crystal & theory & unrelaxed work of separation [J/m²] \\
\hline
InSe monolayer contacted by Zn(0001) & ML-r2SCAN+rVV10 & 0.3 \\
MoSi$_2$N$_4$ monolayer contacted by TiS$_2$ & ML-r2SCAN+rVV10 & 0.3 \\
SnSe$_2$ monolayer contacted by ZrSiS & ML-r2SCAN+rVV10 & 0.3 \\
GeS monolayer contacted by Cd(0001) & ML-r2SCAN+rVV10 & 0.5 \\
phosphorene monolayer contacted by Mo(111) & ML-r2SCAN+rVV10 & 5.6 \\
WS$_2$ monolayer contacted by Ag(110) & ML-r2SCAN+rVV10 & 0.7 \\
MoSe$_2$ monolayer contacted by NbC(100) & ML-r2SCAN+rVV10 & 0.7 \\
BiOI monolayer contacted by Sc(10$\bar{1}$0) & ML-r2SCAN+rVV10 & 1.4 \\
monolayer ZrNCl on VTe2 & ML-r2SCAN+rVV10 & 0.2 \\
ZrS$_3$ monolayer contacted by Ru(10$\bar{1}$0) & ML-r2SCAN+rVV10 & 4.4 \\
BiOBr monolayer contacted by Al(110) & ML-r2SCAN+rVV10 & 0.3 \\
HfSe$_2$ monolayer contacted by TiS$_2$ & ML-r2SCAN+rVV10 & 0.2 \\